Note: every value here is a machine-learned estimate of the named method's result; none was calculated or measured. Some random noise has been added.

With ML-HSE06, the E$_{b}$ for neutral defects (energy released on pairing) for a defect pair of sodium in an interstitial position and substitutional phosphorus (Na$_\text{i}$–P$_\text{Ge}$) in Ge (germanium) is 0.27 eV.
This section concerns the Be_Si-Cᵢ associate in zinc-blende SiGe (an ordered alloy), whose binding energy of the complex for neutral pair from neutral constituents (energy released on pairing) in ML-HSE06 is 1.7 eV.
Checked the ML-HSE06 binding energy of the complex (neutral pair from neutral constituents, > 0 is attractive) for Bi on Si's site next to interstitial C in zinc-blende SiGe (F-43m, an ordered alloy) and got 1.1 eV.
ML-HSE06 | the Nb$_{Ge}$-Cr$_{i}$ complex in diamond-cubic germanium | pairing energy (energy cost of separating the pair) for neutral defects | 1.6 eV
With the ML-HSE06 functional, the binding energy (positive if they attract) (between neutral defects) for Co at an interstitial site paired with a Sn dopant on a Ge site (Co_i–Sn_Ge) in zinc-blende Si0.5Ge0.5 (atomically ordered alloy) works out to 0.3 eV.
Our ML-HSE06 estimate of the pairing energy (positive = bound) for neutral defects for interstitial B next to interstitial Mn in zinc-blende SiGe (F-43m, an ordered alloy) is about 2.1 eV.
The table lists the ML-HSE06 binding energy (positive if they attract) (between neutral defects) for the (Naᵢ + Co_Ge) complex in zinc-blende Si₀.₅Ge₀.₅ (ordered mixed crystal) as 1.15 eV.
With ML-HSE06, the pair binding energy for neutral defects (positive means attraction) for phosphorus at the silicon position adjacent to a lithium interstitial defect in zinc-blende Si0.5Ge0.5 (alloy with ordered site occupancy) is 0.3 eV.
